Ru4ScYSi4 (space group P4/mmm) by ML-r2SCAN meta-GGA => G-modulus 88 GPa
Cmcm LaRh(010) grown on Fm-3m Rb2TeCl6(111) by ML-r2SCAN+rVV10 (remark: this method failed a lab check) => ideal work of separation 1.11 J m-2
FeHgCuS3 (space group C2), (31-2) surface plane by ML-r2SCAN+rVV10 => γ_surf 0.57 J m-2
Ni5BiO10Zr2 (space group Pmc21) by ML-HSE06 hybrid DFT => predicted band-gap energy 1.04 eV
amorphous boron-phosphorus-carbon (46 at.% B, 14 at.% P and 40 at.% C) by ML-r2SCAN meta-GGA (remark: a learned potential made the glass) => mass density (ρ) 4.42 g cm⁻³
Ta3B2 (space group P4/mbm) by ML-r2SCAN meta-GGA => predicted band-gap energy 0.00 eV
Zr3Ca2O8 (space group C2/m), (100) surface plane by an ML model of the study of adsorption in HSE06 (starting from r2SCAN's structures) => H adsorption energy (HSE06) 1.63 eV
P63/mmc NbSe2(0001) grown on I4/mmm Na3PaF8(001) by ML-r2SCAN+rVV10 (remark: this method failed a lab check) => ideal work of separation 0.24 J m-2
GaO (space group P63/mmc) by ML-r2SCAN+rVV10 => mean linear CTE at 300 K 7.4 ppm/K
GaAs0.75Sb0.25/In0.0625Al0.9375As0.5Sb0.5, strained to In0.25Al0.75P (001) by ML-HSE06+SOC (remark: this method failed a lab check) => conduction band discontinuity ΔEc (positive if higher in the second layer) -0.21 eV
Ni(001)–TaC(110) interface by ML-r2SCAN+rVV10 (remark: this method failed a lab check) => ideal work of separation 4.75 J m-2
film of Fm-3m MnO(100) on F-43m BAs(110) by ML-r2SCAN+rVV10 with HSE06 band edges => valence band discontinuity ΔEv (positive if higher in the film) -0.80 eV
amorphous silicon-arsenic-selenium (25 at.% Si, 21 at.% As and 54 at.% Se) by ML-r2SCAN+rVV10 (remark: a learned potential made the glass) => mass density (ρ) 3.58 g cm⁻³
MoNiAl3MnHf3 (space group P-4m2) by ML-r2SCAN meta-GGA => predicted band-gap energy 0.00 eV
Nb4BN2 (space group Cmcm), B and Nb on each other's sites, charge: 0 by ML-r2SCAN meta-GGA => energy cost of swapping two nearby atoms 8.47 eV
V2Gd2La2Ca2O13 (space group Cc) by ML-evGW0 => predicted band-gap energy 5.22 eV
thortveitite-type Yb2Si2O7, fluorine-on-oxygen substitution (F(O)) by ML-HSE06 hybrid DFT (remark: further charges may be stable) => charge-state transition level (+1/0) referenced to the VBM 3.99 eV
GaGe8Ir (space group Ccce) by ML-r2SCAN meta-GGA => predicted band-gap energy 0.00 eV
amorphous As28Ge19Al12Te41 by ML-HSE06 hybrid DFT (remark: a learned potential made the glass) => predicted band gap excluding tail states 1.52 eV
Ca2TeSe (space group R-3m) by ML-r2SCAN+rVV10 => conduction-band effective mass 0.39 m₀
RuAl(110)–Ta2O5(100) interface by ML-r2SCAN+rVV10 (remark: this method failed a lab check) => ideal work of separation 1.32 J m-2
fcc Au, antimony dissolved at low concentration by ML-r2SCAN meta-GGA => solution energy referenced to the solute's elemental chemical potential 0.60 eV
amorphous SiO2/HfO2 interface modified by an oxide layer of 50 at.% Ag and 50 at.% Ti on a cation basis by ML-r2SCAN meta-GGA (remark: a learned potential made the glass; this method failed a lab check; the HfO2 is largely crystalline) => Vth change -0.639 V
α-In2Se3 monolayer (tetrahedral In down)/CoSi2(111) interface by ML-r2SCAN+rVV10 => Wad (unrelaxed) 0.31 J m-2